Estimates for ideal, clean interfaces

Cmmm Nb5B6(010) on Fm-3m ThP(100); ML-estimated r2SCAN+rVV10; work of separation (WoS) 2.72 J m-2
YbIn (110) (Pm3̄m) deposited on ZrO₂ (110) (Pca2₁); ML-estimated r2SCAN+rVV10 (remark: this method failed a lab check: work of separation); work of separation (WoS) 2.48 J m-2